Machine-learning estimates, not calculations

According to surrogate DFT-HSE06, the Nb-As pair (Nb_W–As_W) in 2H-tungsten diselenide [P6₃/mmc] (remark: shallow levels aren't counted) has a transition level above valence band (0/-1) of 0.54 eV.
At the estimated DFT-HSE06 level, the Co-Co pair (Coᵢ–Coᵢ) in o-hafnium oxide [Pca2₁] (remark: shallow levels aren't counted) shows a transition level above valence band (-1/-2) of 5.08 eV.
At the estimated DFT-HSE06 level, the Mn-Se pair (Mnᵢ–Se_O) in β-gallium oxide [C2/m] (remark: shallow levels aren't counted) shows a transition level above valence band (+5/+3) of 0.78 eV.
According to ML-predicted DFT-HSE06, the H-Nb pair (Hᵢ–Nb_Si) in beta-silicon nitride (remark: shallow levels aren't counted) has a transition level above valence band (0/-1) of 4.08 eV.
At the ML-DFT-HSE06 level, Cl on O's site next to interstitial Zn in wurtzite ZnO [P63mc] (remark: shallow levels aren't counted) shows a transition level above valence band (+3/+1) of 2.31 eV.
According to estimated DFT-HSE06, N on O's site next to Zn on Sc's site in cubic Sc2O3 [Ia-3] (remark: shallow levels aren't counted) has a transition level above valence band (+3/+2) of 1.54 eV.
At the ML-DFT-HSE06 level, interstitial Cl next to interstitial Cr in diamond cubic Si [Fd-3m] (remark: shallow levels aren't counted) shows a transition level above valence band (+2/+1) of 0.28 eV.
According to ML-DFT-HSE06, the Fe-F pair (Feᵢ–F_P) in indium phosphide (InP) (remark: shallow levels aren't counted) has a transition level above valence band (+3/+2) of 0.04 eV.